Values estimated by a neural network for real and hypothetical materials (not calculations)

When the (011) face of As5CN4 in Pmma, No. 51 is calculated with ML-r2SCAN meta-GGA, the surface energy is 0.15 J/m².

When the (110) surface of ThSc2Mg in P4/mmm is calculated with ML-DFT (PBEsol), the surface energy is 1.16 J/m².

We ran ML-r2SCAN meta-GGA on the (211) face of Co4Fe3Si in P4/mbm, No. 127 and found that its surface energy is 2.69 J/m².

We ran ML-r²SCAN+rVV10 on the (010) face of GeSnO4 in P2/c, No. 13 and found that its surface energy is 1.65 J/m².

We ran ML-r2SCAN meta-GGA on the (201) surface of NbSe2 in C2/m and found that its surface energy is 0.16 J/m².

When the (20-21) face of CdZnSr in P-62m, No. 189 is calculated with ML-r2SCAN meta-GGA, the surface energy is 0.67 J/m².

We ran ML-r²SCAN+rVV10 on the (110) face of Mn2CuLiTe4 in I-4, No. 82 and found that its surface energy is 0.47 J/m².

When the (001) face of Rh2FeV3 in Cmmm, No. 65 is calculated with ML-r2SCAN meta-GGA, the surface energy is 2.49 J/m².

We ran ML-r2SCAN meta-GGA on the (100) face of Sc2YNdO6 in Pm, No. 6 and found that its surface energy is 1.40 J/m².

When the (10-1) surface of Sn16CrGe7O32 in P1 is calculated with ML-r2SCAN meta-GGA, the surface energy is 0.36 J/m².

We ran ML-r²SCAN+rVV10 on the (111) face of PbTeF6 in P2_1/c, No. 14 and found that its surface energy is 0.34 J/m².

We ran ML-r2SCAN meta-GGA on the (0001) surface of BaAgC in P-3m1 and found that its surface energy is 0.39 J/m².

When the (110) face of Na2PH4 in P2_1/m, No. 11 is calculated with ML-r²SCAN+rVV10, the surface energy is 0.25 J/m².

We ran ML-r²SCAN+rVV10 on the (111) face of PaPbRb2Se4 in P2/m, No. 10 and found that its surface energy is 0.39 J/m².

We ran ML-r2SCAN meta-GGA on the (311) surface of SrBe2Zn6NiGe2 in Cmme and found that its surface energy is 1.01 J/m².

We ran ML-r²SCAN+rVV10 on the (110) surface of Cd2ZnI6 in Ccce and found that its surface energy is 0.18 J/m².

We ran ML-r²SCAN+U+rVV10 on the (100) surface of Cs2Sc2Ti3O10 in C2/c and found that its surface energy is 0.19 J/m².

We ran ML-r2SCAN meta-GGA on the (100) face of Y3SbO3 in C2/m, No. 12 and found that its surface energy is 0.85 J/m².

We ran ML-r2SCAN meta-GGA on the (10-1) face of C16H16N6 in P2_1/c, No. 14 and found that its surface energy is 0.08 J/m².

We ran ML-r²SCAN+rVV10 on the (011) face of CaPbC2O6 in P2_1/c, No. 14 and found that its surface energy is 0.57 J/m².

We ran ML-r²SCAN+rVV10 on the (110) face of UPbSi6 in C2/c, No. 15 and found that its surface energy is 1.03 J/m².

When the (110) face of Ga2Ba5Si2 in Ima2, No. 46 is calculated with ML-r2SCAN meta-GGA, the surface energy is 0.45 J/m².

We ran ML-r2SCAN meta-GGA on the (201) face of TiZr2MgC in P4/mmm, No. 123 and found that its surface energy is 2.06 J/m².

We ran ML-r²SCAN+rVV10 on the (110) face of CoGa2SiSe2 in Cmc2_1, No. 36 and found that its surface energy is 0.64 J/m².

When the (100) surface of CsMnBr3 in Pm-3m is calculated with ML-r²SCAN+rVV10, the surface energy is 0.31 J/m².

When the (112) face of ScGaCuO4 in P4_122, No. 91 is calculated with ML-r²SCAN+U, the surface energy is 1.35 J/m².

When the (210) face of In3IrSr in Pnma, No. 62 is calculated with ML-r2SCAN meta-GGA, the surface energy is 0.85 J/m².

When the (01-15) face of Au3Pd2Sn3Lu in R3m, No. 160 is calculated with ML-r²SCAN+rVV10, the surface energy is 1.08 J/m².

We ran ML-r2SCAN meta-GGA on the (201) surface of TbCoSn2 in P21/m and found that its surface energy is 0.91 J/m².

We ran ML-r2SCAN meta-GGA on the (0001) face of W3Bi4Sn6Zr15C4 in P3m1, No. 156 and found that its surface energy is 0.30 J/m².

When the (21-30) face of W9Ta2N18 in P-62m, No. 189 is calculated with ML-r2SCAN meta-GGA, the surface energy is 2.40 J/m².

When the (110) face of WCaZn2O6 in Fm-3m, No. 225 is calculated with ML-r2SCAN meta-GGA, the surface energy is 0.76 J/m².